Ni₂Ge₉AgTe₂ (space group P4/mmm, No. 123); ML-DFT (r2SCAN); cohesive energy 3.63 eV/atom
Ag2In8Al3 (space group Cmmm); ML-DFT (r2SCAN); cohesive energy 2.64 eV/atom
FeCaRhF₆ (space group P4₂nm, No. 102); ML-DFT (r2SCAN); cohesive energy 4.59 eV/atom
Hf₃Cd (space group Pm3̄m, No. 221); ML-DFT (r2SCAN); cohesive energy 5.01 eV/atom
MgZrIn4 (space group I4/mcm); ML-DFT (r2SCAN); cohesive energy 3.06 eV/atom
SrMg₄ZrZn₂Pt₂ (space group P4̄, No. 81); ML-DFT (r2SCAN); cohesive energy 3.33 eV/atom
La₅Al₁₈Ga₄Cu₄Mo₃ (space group Pmn2₁, No. 31); ML-DFT (r2SCAN); cohesive energy 4.22 eV/atom
LiGaSnS₄ (space group I4̄, No. 82); ML-r²SCAN+rVV10; cohesive energy 3.77 eV/atom
Na₂BaF₆ (space group Amm2, No. 38); ML-DFT (r2SCAN); cohesive energy 3.78 eV/atom
Gd₂Cr₃Se₁₂ (space group P1̄, No. 2); ML-DFT (r2SCAN); cohesive energy 3.82 eV/atom
Ba5Sr4PrInAg2 (space group Fm-3m); ML-DFT (r2SCAN); cohesive energy 2.36 eV/atom
RbReO₄ (space group Pnma, No. 62); ML-r²SCAN+rVV10; cohesive energy 5.42 eV/atom